Estimates, from a fitted model

For each compound: ML-estimated energy gap [electron volts]; ML-estimated melting point [K]; ML-estimated volume per atom [Å³]; ML-estimated tensile modulus [GPa]; ML-estimated shear modulus [GPa]
CsPbBr0.2Cl2.8: 2.91, 810, 34.9, 22.6, 9
Cu0.97La0.03O: 1.19, 1400, 10.51, 113, 43
Ba0.5Ca0.5ZnSbF: 0.84, 1300, 22.3, 49.7, 20
Ag0.05Na0.95F (Fm-3m, No. 225): 7.41, 1100, 12.87, 66, 27
Tm2O2Te0.7Se0.3 (P-3m1, No. 164): 2.18, 2200, 18.10, 120, 48
Zn3Cd0.9Hg0.1O4: 2.54, 1800, 12.94, 96, 36
C0.92Ba0.08O2 (P43212, No. 96): 6.72, 490, 12.82, 27.9, 12
SrAg2Sn0.94Ge0.06Se4: 1.26, 1100, 26.5, 36.8, 14
K5BiO3I2: 3.03, 1000, 28.7, 26.1, 10
La3Te2S2N5: 1.73, 1300, 19.69, 92, 37
Ga0.7In0.3Al2Te3: 1.78, 1100, 30.4, 38.2, 15
ScAg0.99Tl0.01P2Se6: 1.58, 1100, 24.3, 40.9, 16
Sb4Se3Te3: 0.37, 890, 29.4, 45.4, 18
Tm0.3La0.7CoO3: 0.85, 2000, 10.95, 209, 80
Mg1.3Be1.7P2: 1.76, 1700, 15.30, 130, 53
Cs2NaNbS4: 3.09, 1100, 32.6, 19.3, 7.5
Ba2SiSe4: 3.00, 1500, 29.9, 40.2, 16
Ge0.2N0.8: 4.26, 620, 13.83, 64, 27
Zn0.96Co0.04TeSb0.01: 2.09, 1400, 28.0, 59, 22
europium tantalate: 4.40, 2200, 12.57, 195, 75
BaCuO2: 1.38, 1600, 16.12, 103, 38
Ba2.2Eu0.8GaS4Cl: 2.33, 1600, 26.8, 54, 21
Na2HfCr3O12: 2.32, 1200, 14.05, 59, 23
Y2S2.85O0.15: 2.81, 1800, 22.2, 91, 35